{"formula": "hexagonal HoZnPO", "sg": "P6_3mc", "case": "V_{Zn}⁰ defect, Zn-rich", "xc": "ML-r²SCAN", "defect formation energy [eV]": 1.98}
{"formula": "tetragonal La4Al2Ni6O21", "sg": "P4_3", "xc": "ML-HSE06, on the structure from r2SCAN", "electronic permittivity in HSE06": 5.84}